Estimated by a model fitted to DFT

Compound & Theory & Remark & Interfacial work of separation [J/m^2] \\
\hline
Fd-3m LaRh2(100) on Pm-3m TiRe(111) & ML-estimated r2SCAN+rVV10 & - & 4.16 \\
Pm$\bar{3}$m ZrIr$_{3}$(111)/Fm$\bar{3}$m palladium(100) stack & ML-estimated r2SCAN+rVV10 & - & 4.35 \\
Im$\bar{3}$m potassium(110)/R$\bar{3}$m RbErO$_{2}$(10$\bar{1}$4) stack & ML-estimated r2SCAN+rVV10 & this method failed a lab check: work of separation & 0.34 \\
Pnma molybdenum trioxide (100)/F$\bar{4}$3m ScPtSb(110) stack & ML-estimated r2SCAN+rVV10 & - & 1.37 \\